Neural-network predictions for possibly hypothetical materials (not calculations).

We ran ML-DFT-r2SCAN on Mg3Ir4Al intermetallic in P4/mmm and found that its volume is 14.3 Å³/atom.